Estimates, from a fitted model

Table. ML-estimated bandgap [eV].
CsPbBr2.65Cl0.35: 2.40
Ca14Ge5O24: 4.92
Pb0.3Hg0.7O: 2.12
Cs2Sn2Br3F3: 3.20
LaF1.2H1.8: 3.68
Sr2CaTeS6: 2.11
Zn2TcS3O10: 2.67
LiAl3S5 (space group Pbam): 4.18
Rb12La3TlI18Cl6: 3.69
EuLaAgTe2S: 1.45
Ta4Fe3Cu3O16: 1.74
SmCr0.95Al0.05O3: 3.21
MgCoTe3O8: 3.34
Sc2ZnO4: 5.06
Mn(PO2)2: 4.54
Mo0.8W0.2Se2: 1.54
CaHg0.92Zn0.08Se2: 1.67
Sm2.67Ca0.33Te4 (space group I-43d): 1.08
YBiGeS4 (space group P21): 1.75
CoBr0.5Cl1.5O6: 4.19
As4ClO4F3: 4.38
EuCdSiSe4: 2.42
Ba3CTi1.9Co0.1O9: 2.82
K2TiS3: 1.85